Machine-learning estimates, not calculations

alpha-quartz SiO2 (P3221), interstitial Li next to interstitial vanadium (V, which isn't a vacancy)
functional: ML-estimated HSE
binding energy of the complex (> 0 is attractive) for neutral pair from neutral constituents: 2.73 eV